crystal & symmetry & theory & highest longitudinal phonon frequency at gamma [cm-1] \\
\hline
Mg8Ni3O11 & R-3m & ML-r²SCAN+U & 683 \\
β-BiKSe2 & - & ML-r²SCAN+rVV10 & 186 \\
YLiSe2 & R-3m & ML-r2SCAN meta-GGA & 301 \\
Rb3B2Cl9 & R-3c & ML-r²SCAN+rVV10 & 746 \\
TaCu3TeSe3 & I41/acd & ML-r2SCAN meta-GGA & 286 \\
TlRbS2 & R-3m & ML-r2SCAN meta-GGA & 265 \\
ScBiSe3 & P-1 & ML-r²SCAN+rVV10 & 284 \\
SnSiO2F4 & Cmme & ML-r²SCAN+rVV10 & 1060 \\